Approximate values from a learned model for materials that may not exist (not simulated directly)

At the ML-r²SCAN level, Ga6 Nb1 Zr1 (P4/mmm) shows a formation energy of -0.43 eV per atom.

At the ML-r²SCAN level, Ba1 Bi2 K3 Mn2 Sb1 (P2_1/m) shows a formation energy of -0.60 eV per atom.

According to ML-r²SCAN+rVV10, Ge7 Pb1 S8 Se8 (Immm) has a formation energy of -0.28 eV per atom.

According to ML-PBEsol, Pd2 Rh1 Sr1 (R-3m) has a formation energy of -0.30 eV per atom.

At the ML-r²SCAN level, Mo3 N6 Tl2 Y1 (P4_2/mnm) shows a formation energy of -0.51 eV per atom.

According to ML-r²SCAN+rVV10, PaHS2 (P21/m) has a formation energy of -1.40 eV per atom.

At the ML-PBEsol level, Au2 O6 Zn3 (Pbam) shows a formation energy of -0.79 eV per atom.

At the ML-r²SCAN level, Ge4 Pb6 Po3 Se9 (P1) shows a formation energy of -0.40 eV per atom.

At the ML-r²SCAN level, Al19 Pt8 Y3 (P6_3/mmc) shows a formation energy of -0.99 eV per atom.

According to ML-r²SCAN, Ga4 Pu5 Zn1 (P4/mmm) has a formation energy of -0.45 eV per atom.

According to ML-r²SCAN, As2 Cu2 Pt2 Sr1 (P-42_1m) has a formation energy of -0.56 eV per atom.

According to ML-r²SCAN, CaLaGe2 (Cmcm) has a formation energy of -0.83 eV per atom.